Machine-learning estimates, not calculations

Xe(110) [Fm-3m]/HfO2(101) [P42/nmc] interface by ML-estimated r²SCAN+rVV10 => work of separation 0.2 J/m²
ZrMo2(111) [Fd-3m]/YPt2(111) [Fd-3m] interface by ML-estimated r²SCAN+rVV10 => work of separation 4.98 J/m²
PtSi(101) [Pnma]/Rh(111) [Fm-3m] interface by ML-estimated r²SCAN+rVV10 => work of separation 3.77 J/m²
FeRh(110) [Pm-3m]/BaSe3(100) [P-421m] interface by ML-estimated r²SCAN+rVV10 (remark: this method failed a lab check: work of separation) => work of separation 2.46 J/m²